Calculated results with some random noise added

According to approximate HSE06 hybrid DFT, the iron–vacancy pair moving on the aluminum sublattice in θ-aluminum(III) oxide (charge state -3, unpaired electrons: 5) has a migration barrier (along [0 1 0]) of 2.54 eV.
At the approximate HSE06 hybrid DFT level, Fe migration by the interstitial mechanism in HfO2 in P21/c (monoclinic, charge 0, unpaired electrons: 2) shows a migration barrier (within the (1 0 0) plane) of 2.58 eV.
At the approximate r2SCAN meta-GGA level, Zr migration by the vacancy mechanism in Ti in P63/mmc (hcp, on Ti's site, paired with a vacancy of Ti) shows a migration barrier (in all three dimensions) of 1.11 eV.
At the approximate r2SCAN meta-GGA level, the niobium–vacancy pair moving on the silver sublattice in fcc metallic silver shows a migration barrier (in all three dimensions) of 1.01 eV.
According to approximate r2SCAN meta-GGA, diffusion of interstitial tungsten in anatase titanium(IV) oxide (charge state +4) has a migration barrier (in all three dimensions) of 1.91 eV.
According to approximate r2SCAN meta-GGA, diffusion of interstitial arsenic in diamond-cubic carbon (charge state +1, unpaired electrons: 2) (remark: If the spin changes on the way, to 0 unpaired electrons, the barrier in r2SCAN could be as low as 7.98 eV; If the spin changes on the way, to 0 unpaired electrons, the barrier in HSE06 could be as low as 7.86 eV) has a migration barrier (in all three dimensions) of 8.32 eV.
At the approximate r2SCAN meta-GGA level, diffusion of interstitial arsenic in hexagonal boron nitride (charge state -1) shows a migration barrier (within the (0 0 1) plane) of 0.59 eV.
According to approximate r2SCAN meta-GGA, diffusion of interstitial lithium in zincblende zinc monosulfide (charge state +1) has a migration barrier (in all three dimensions) of 0.71 eV.
According to approximate r2SCAN meta-GGA, diffusion of interstitial sulfur in wurtzite beryllium monoxide (charge state +2) has a migration barrier (along [1 1 0]) of 0.78 eV.
According to approximate HSE06 hybrid DFT, diffusion of interstitial phosphorus in 3C-carborundum (charge state +3) (remark: In r2SCAN a form with the displaced host atom further from the guest, or the host further rearranged, lies up to 0.5 eV below the lowest compact form) has a migration barrier (in all three dimensions) of 1.79 eV.
At the approximate r2SCAN meta-GGA level, diffusion of interstitial tin in bixbyite diindium trioxide (charge state +4) (remark: In r2SCAN a form with the displaced host atom further from the guest, or the host further rearranged, lies up to 0.9 eV below the lowest compact form; The r2SCAN search in 320 sites also met a path whose top is at only about 1.4 eV; The lowest form's or the saddle's largest moves, in the smaller cell and then in HSE06, add up to over 0.8 Å, so HSE06's value is less sure) shows a migration barrier (in all three dimensions) of 1.92 eV.
At the approximate r2SCAN meta-GGA level, diffusion of interstitial gallium in zircon-type hafnium(IV) silicate (charge state +1) shows a migration barrier (along [0 0 1]) of 0.33 eV.